Estimated by a model fitted to DFT

estimated r²SCAN+rVV10 gives R-3m LiPb(11-20) on Pca21 HfO2(100) (remark: this method failed a lab check: work of separation) an ideal work of separation (W_sep) of 0.8 J m-2.